Formula	Symmetry	Case	Method	Remark	Result
Ti2IrZn5	R32, rhombohedral	-	ML-HSE06	-	predicted energy gap 0.00 eV
Mg2V6Zn4O21	P-1, triclinic	one vanadium and one magnesium atom with their lattice sites swapped, charge: 0	ML-r2SCAN	-	ΔE for site exchange of a nearby atom pair 2.32 eV
Ag2NdGaO4	Pm, monoclinic	neutral O vacancy, O-rich	ML-r2SCAN	-	ΔEf 2.84 eV
InYO3	C2/m	-	ML-HSE06	-	low-frequency dielectric constant 12.0
HfLu in contact with a-ZrO2	-	-	ML-r2SCAN	a learned potential made the glass	work of adhesion Wad for rigid separation 4.64 J m⁻²
amorphous H0.59Si0.41 (2.019 g/cc)	-	-	ML-r2SCAN+rVV10	a learned potential made the glass	modulus of elasticity 66 GPa
KCuIr2S4	P-3m1	-	ML-HSE06	-	high-frequency dielectric constant ε∞ 8.2
AlP6N11	C2/m, monoclinic	(010) surface plane	ML-r2SCAN+rVV10	-	E_surf 1.95 J m⁻²
Ta3W	P2/m	Ta and W on each other's sites, charge: 0	ML-r2SCAN	-	ΔE for site exchange of a nearby atom pair -0.01 eV
CaMgGe	Pnma, orthorhombic	antisite Mg on the Ca sublattice, in the growth that favours it most	ML-r2SCAN with HSE06 band edges	further charges may be stable	formation energy with the Fermi level at midgap 0.29 eV
WN(0001) (P-6m2)/Sr3GeO(100) (Pnma) interface	-	-	ML-r2SCAN+rVV10 with HSE06 band edges	this method failed a lab check	electron Schottky barrier 0.80 eV
Sr2NiHfS5	Cc, monoclinic	-	ML-r2SCAN	without LO-TO splitting	highest Γ-point phonon frequency 373 1/cm